# Output of a DFT surrogate for real and hypothetical materials

Formula	Space group	Case	Method	Remark	Result
Cs<sub>4</sub>KRbAl<sub>3</sub>Ga<sub>3</sub>F<sub>24</sub>	P-1, #2	-	ML-HSE	-	predicted band gap 8.63 eV
strontium cadmium oxide SrCd<sub>2</sub>O<sub>3</sub>	R-3m, #166	Sr<sub>Cd</sub>	ML-DD-RSH-CAM	further charges may be stable	charge-state transition level (0/+1) referenced to the VBM 0.65 eV
Ra<sub>2</sub>SrY<sub>13</sub>Ni<sub>2</sub>O<sub>26</sub>	Pmn2<sub>1</sub>, #31	V<sub>O</sub>[0], O-rich	ML-r2SCAN+U	-	formation energy E<sub>f</sub> 0.97 eV
cubic VN(100) covered by cubic Rh<sub>2</sub>P(111), lattice match 2	-	-	ML-r2SCAN+rVV10	this method failed a lab check	ideal work of separation (W<sub>sep</sub>) 1.92 J/m2